Surrogate-model predictions.

crystal, space group, theory, effective LO phonon energy ħω_LO [meV]
rhombohedral Sr₂NBr, R-3m, ML-DFT-r2SCAN, 41.3
rhombohedral Ba₂CsO₂F, R-3m, ML-DFT-r2SCAN, 42.4
monoclinic Y₄Cu₄P₈Se₃S₂₁, P2₁, ML-r2SCAN+rVV10 and r2SCAN, 29.8
monoclinic AgCrF₆ (silver chromium fluoride), P2/m, ML-DFT-r2SCAN, 47.1
orthorhombic Mg₃O₂S, Immm, ML-DFT-r2SCAN, 66.3
tetragonal CaLa₂Te₄ (calcium lanthanum telluride), I-42d, ML-r2SCAN+rVV10 and r2SCAN, 18.8
cubic La₃Al₅O₁₂ (lanthanum aluminum oxide), Ia-3d, ML-DFT-r2SCAN, 73.9
tetragonal Ba₅Sr₃Te₃Se₃S₆, P4/mbm, ML-r2SCAN+rVV10 and r2SCAN, 22.1
tetragonal Au₂CuVTe₄ (gold copper vanadium telluride), P-42m, ML-r2SCAN+rVV10 and r2SCAN, 12.0
hexagonal Rb₆HgSe₄ (rubidium mercury selenide), P6₃mc, ML-r2SCAN+rVV10 and r2SCAN, 16.8
tetragonal ScCuSeO, I-42d, ML-DFT-r2SCAN, 38.4
trigonal Ba₃Ga₃N₅ (barium gallium nitride), P-31m, ML-DFT-r2SCAN, 44.2
orthorhombic KGeSN, Pca2₁, ML-DFT-r2SCAN, 38.4
monoclinic SrAg₂As₂O₇, C2, ML-DFT-r2SCAN, 34.4
orthorhombic Sr₂₆VSn₄PbO₃₆, Cmmm, ML-DFT-r2SCAN, 49.2
monoclinic SrAsF₇, P2₁/m, ML-DFT-r2SCAN, 36.7
orthorhombic CuPdSbS₃, P2₁2₁2₁, ML-DFT-r2SCAN, 19.7
monoclinic In₃Y₁₃O₂₄ (indium yttrium oxide), C2, ML-DFT-r2SCAN, 70.8
triclinic Sr₃ScIn₂Cu₃Te₃S₆, P-1, ML-DFT-r2SCAN, 24.6
monoclinic Zn₂P₂S₆, C2/m, ML-r2SCAN+rVV10 and r2SCAN, 27.4
tetragonal MgCdGe₂N₄, I4₁/amd, ML-r2SCAN+rVV10 and r2SCAN, 75.8
triclinic Ba₃Sr₃Sc₆C₆O₂₆, P1, ML-DFT-r2SCAN, 56.8
trigonal HgInGaF₆ (mercury indium gallium fluoride), P312, ML-DFT-r2SCAN, 26.0
monoclinic CaCrO₄ (calcium chromium oxide), C2/m, ML-DFT-r2SCAN, 51.4
tetragonal BaHgBr₄ (barium mercury bromide), I4₁/a, ML-r2SCAN+rVV10 and r2SCAN, 12.0
BaGe2O5, P-1, ML-DFT-r2SCAN, 56.5
SrAs2Se6, C2/c, ML-DFT-r2SCAN, 15.8
orthorhombic BaAl₂S₄ (barium aluminum sulfide), Cccm, ML-r2SCAN+rVV10 and r2SCAN, 33.1
triclinic MgGd₂ZnO₅ (magnesium gadolinium zinc oxide), P-1, ML-DFT-r2SCAN, 62.4
orthorhombic Ba₂AsSe, Pca2₁, ML-DFT-r2SCAN, 17.9
monoclinic RbNa₂In₇Ga₂O₁₅, P2₁/m, ML-DFT-r2SCAN, 54.4
monoclinic Ca₂ZnSbN, P2₁/m, ML-r2SCAN+rVV10 and r2SCAN, 37.8